Approximate values: calculated results with some random noise added.

Going by approximate r2SCAN+rVV10 with HSE06 band edges, the barrier height Φ$_{Bn}$ for C2/m NbSb2(10-1) on P21/c La2SiO5(10-1) (remark: this method failed a lab check: a barrier's change between two metals on one substrate) should be about 3.7 eV.
[approximate r2SCAN+rVV10 with HSE06 band edges] The barrier height Φ$_{Bn}$ for YPO$_4$ (100) covered by Mo (110) is 3.62 eV.
Turning to ThO$_2$ (111) covered by K (110), the approximate r2SCAN+rVV10 with HSE06 band edges barrier height Φ$_{Bn}$ amounts to 1.21 eV.
Density functional theory with approximate r2SCAN+rVV10 with HSE06 band edges puts the barrier height Φ$_{Bn}$ for a hexagonal Er (0001)/rhombohedral ZnSnF$_6$ (01-12) Schottky contact (remark: this method failed a lab check: a barrier's change between two metals on one substrate; 4f levels left out) at about 0.67 eV.
